Q: What does ML-r²SCAN+rVV10 give for Fddd TiGe2(111) on I4/mmm Ba2PbO4(001) (remark: this method failed a lab check)?
A: The work of interfacial separation is 1.20 J m⁻².

Q: What does ML-HSE06 give for a native N interstitial (N_i) in NiGeN2 (Pna2_1, #33) (remark: further charges may be stable)?
A: The (0/+) thermodynamic transition level above the valence band edge is 0.90 eV.

Q: What does ML-r²SCAN+rVV10 give for Ge10H10Cl2BiN6O2 (P-1)?
A: The bulk modulus is 19.9 GPa.

Q: What does ML-r2SCAN give for Hf2Cr3Re (C2/m)?
A: The shear modulus G is 81 GPa.